Q: What does ML-r2SCAN give for HfOs on a GaP(001) substrate?
A: The interfacial energy γ is 0.95 J m-2.

Q: What does ML-r2SCAN give for ScGe on a ZnSe(110) substrate?
A: The interfacial energy γ is -0.90 J m-2.

Task: estimate the ML-r2SCAN result for MoSi2 on a H-terminated diamond(001) substrate.
Answer: interfacial energy γ 2.54 J m-2

Q: What does ML-r2SCAN give for FeAl on a Cd2SeTe(110) substrate?
A: The interfacial energy γ is 0.89 J m-2.

Task: estimate the ML-r2SCAN result for ZrN on an InP(001) substrate.
Answer: interfacial energy γ 1.28 J m-2

Task: estimate the ML-r2SCAN result for Ca5Sb3 on a Si(111) substrate.
Answer: interfacial energy γ 0.49 J m-2

Q: What does ML-r2SCAN give for Rh2Sn on an AlGaAs2(001) substrate?
A: The interfacial energy γ is 0.60 J m-2.

Task: estimate the ML-r2SCAN result for IrGe on a c-BN(110) substrate.
Answer: interfacial energy γ 3.85 J m-2

Q: What does ML-r2SCAN give for Ca5Sb3 on AlN(10-10)?
A: The interfacial energy γ is 1.66 J m-2.

Q: What does ML-r2SCAN give for CoSn2 on a Si(111) substrate, with O segregated at the interface?
A: The interfacial energy γ is -0.68 J m-2.

Task: estimate the ML-r2SCAN result for PdGe on a diamond(001) substrate.
Answer: interfacial energy γ 4.37 J m-2

Task: estimate the ML-r2SCAN result for Y on O-terminated diamond(110).
Answer: interfacial energy γ -5.14 J m-2

Task: estimate the ML-r2SCAN result for K on a GaN(10-10) substrate.
Answer: interfacial energy γ 1.45 J m-2

Task: estimate the ML-r2SCAN result for Ti2N on SiGe(110).
Answer: interfacial energy γ 1.14 J m-2

Q: What does ML-r2SCAN give for HfIr3 on Si(110)?
A: The interfacial energy γ is -0.23 J m-2.

Q: What does ML-r2SCAN give for Hf2Cu on an InGaAs2(110) substrate?
A: The interfacial energy γ is -0.17 J m-2.